Machine-learning estimates, not calculations

1. RbLaO2(0001) (R-3m)/SrMg2N2(0001) (P-3m1) stack: surrogate r2SCAN+rVV10 work of separation 0.26 J/m²
2. YF3(101) (Pnma)/YCuS2(001) (Pnma) stack: surrogate r2SCAN+rVV10 work of separation 0.41 J/m²
3. Pt(100) (Fm-3m)/SnSe(010) (Cmcm) stack: surrogate r2SCAN+rVV10 (remark: this method failed a lab check: work of separation) work of separation 2.07 J/m²
4. WSi2(110) (I4/mmm)/SrAgP(10-12) (P6_3/mmc) stack: surrogate r2SCAN+rVV10 (remark: this method failed a lab check: work of separation) work of separation 1.82 J/m²
5. Y2BiO2(001) (I4/mmm)/NdGa2(10-12) (P6/mmm) stack: surrogate r2SCAN+rVV10 work of separation 2.1 J/m²
6. α-silicon nitride-structured Si3N4(0001)/Cu(001) interface: surrogate r2SCAN+rVV10 (remark: this method failed its lab check) work of separation 1.93 J/m²
7. BiOCl(001) (P4/nmm)/ThSe2(100) (Pnma) stack: surrogate r2SCAN+rVV10 work of separation 0.31 J/m²
8. Nb3Al2C(110) (P4_132)/NbTe4(100) (P4/mcc) stack: surrogate r2SCAN+rVV10 work of separation 1.75 J/m²